Estimated by a model fitted to DFT

With ML-estimated HSE06, we obtain for nitrogen at the oxygen position complexed with the carbon interstitial (N$_{\mathrm{O}}$–C$_{\mathrm{i}}$) in rutile tin dioxide (No. 136) a binding energy E$_{b}$ (Fermi energy at mid-gap, positive = bound) of 2.29 eV.